# Values estimated by a neural network for materials that may not exist (not simulated directly)

Q: What does ML-r2SCAN+rVV10 give for amorphous Zn61Sn32Zr7 oxide (remark: a learned potential made the glass)?
A: The energy of formation from the elements is -1.82 eV atom⁻¹.

Task: estimate the ML-r²SCAN result for Mn6Fe2Co (P21/m).
Answer: Drude plasma energy ħΩ_p 2.28 eV

Q: What does ML-r²SCAN give for KNa2Ta3As6O24 (P21)?
A: The electronic part of the relative permittivity (εel) is 3.05.

Q: What does ML-r2SCAN+rVV10 give for ML platinum ditelluride supported on iridium oxide (110)?
A: The unrelaxed W_sep is 1.19 J/m².

Q: What does ML-r2SCAN+rVV10 give for non-crystalline H₂₃N₃₉Sc₃₀W₈ (mass density 3.318 g cm⁻³) (remark: a learned potential made the glass)?
A: The modulus of elasticity is 360 GPa.

Q: What does ML-r²SCAN give for the (001) surface of Pr2MgFeO6 (C2/m)?
A: The E_surf is 1.48 J/m².

Task: estimate the ML-r2SCAN+rVV10 result for manganese rhodium bismuth antimonide (MnRhBi₂Sb) (Cmmm).
Answer: Drude plasma energy ħΩ_p 3.38 eV

Task: estimate the ML-r2SCAN+rVV10 with HSE06 band edges result for Cmcm LaRh(111) on I-42d MgGeP2(110) (remark: this method failed a lab check).
Answer: n-type barrier height 0.80 eV

Task: estimate the ML-r2SCAN+U and HSE06 result for YNi(SO₄)(OH)₃ (Pnma).
Answer: ε(0) 8.1

Task: estimate the ML-r²SCAN result for largely disordered Zr₃Ir deposited on amorphous alumina, with 2 O/nm² at the interface (remark: a learned potential made the glass).
Answer: rigid work of separation 3.60 J/m²

Task: estimate the ML-r2SCAN with HSE06 band edges result for ScAs on c-BN(110) (remark: this method failed a lab check).
Answer: n-type barrier height 2.82 eV

Task: estimate the ML-r2SCAN+rVV10 with HSE06 band edges result for an antimony trisulfide (100)/rhombohedral barium titanate (11-20) stack.
Answer: VBM of the film relative to the substrate 1.64 eV

Q: What does ML-r2SCAN+rVV10 give for Ba₂RhCdBi₄ intermetallic (Amm2)?
A: The G is 19.8 GPa.

Task: estimate the ML-r2SCAN+rVV10 result for Rb₂GeTe₅Pb₃ (C2/c) (at 300 K).
Answer: lattice thermal conductivity without isotope scattering 0.315 W m⁻¹ K⁻¹

Task: estimate the ML-r2SCAN with HSE06's shift result for non-crystalline Ge₄₇Se₈Si₈Te₃₇ (remark: a learned potential made the glass; this method failed a lab check).
Answer: estimated Tauc band gap 0.50 eV

Q: What does ML-r2SCAN+rVV10 give for cesium rubidium sulfide (CsRbS₂) (Pnma)?
A: The hole effective mass is 2.91 m0.

Q: What does an ML model of a dielectric-dependent hybrid + spin-orbit coupling give for K0.5Ag0.5NbO3/SrTiO3 on BaSnO3(001) (remark: this method failed a lab check)?
A: The VBM of the first layer relative to the second layer is 0.03 eV.

Q: What does ML-r2SCAN+rVV10 with HSE06 band edges give for C2 Ni5Ge3(001) on I-42d AgGaTe2(110) (remark: this method failed a lab check)?
A: The n-type barrier height is 0.50 eV.

Task: estimate the ML-r2SCAN+rVV10 result for Sb4H10Cl2Te2Zn (P21/c).
Answer: formation energy per atom -0.19 eV atom⁻¹

Q: What does ML-HSE give for S on As's site in MgAs2 (I4122) (remark: further charges may be stable)?
A: The (0/+) level relative to the valence band maximum is 1.28 eV.

Q: What does ML-r²SCAN give for the (001) facet of ZrMgBi intermetallic (Pnma)?
A: The electron work function is 3.73 eV.

Q: What does ML-r2SCAN+U give for Cu₂PrSbO₆ (Pc)?
A: The hole effective mass is 5.6 m0.

Task: estimate the ML-r²SCAN result for the (100) facet of rubidium zirconium fluoride (RbZrF₅) (Cmce).
Answer: ionization potential 7.91 eV

Q: What does ML-r2SCAN with HSE06 band edges give for the hafnium dihydride/silicon (111) interface (remark: this method failed a lab check)?
A: The n-type barrier height is 0.31 eV.

Task: estimate the ML-r²SCAN result for non-crystalline Se₄₁Sr₁₈Te₁₅Zr₂₆ (remark: a learned potential made the glass).
Answer: low-frequency dielectric constant 19.4

Q: What does ML-r2SCAN+rVV10 give for Ba₈N₄S (F-43m)?
A: The bulk modulus K is 29.5 GPa.

Q: What does ML-r²SCAN give for VCd on amorphous ZrO2 (remark: a learned potential made the glass)?
A: The rigid work of separation is 1.06 J/m².

Q: What does ML-HSE give for the (110) surface of Mg6Bi2PN (Fm-3m) (from the bulk band edges)?
A: The ionization potential is 3.92 eV.

Task: estimate the ML-r²SCAN result for Li₂Zn₂GeB₄IrO₁₄ (Pnn2).
Answer: electronic part of the relative permittivity (εel) 4.97

Q: What does ML-r²SCAN give for Mo₂RuAl intermetallic (Immm)?
A: The Drude plasma energy ħΩ_p is 5.36 eV.

Q: What does ML-HSE06 + spin-orbit coupling give for Cd0.8125Mg0.1875S0.0625Te0.9375/Hg0.25Zn0.0625Cd0.6875Te on InP(001) (remark: this method failed a lab check)?
A: The VBM of the first layer relative to the second layer is -0.33 eV.

Task: estimate the ML-r²SCAN result for amorphous Ni83Zr8Al9 (remark: a learned potential made the glass).
Answer: density (d) 8.28 g cm⁻³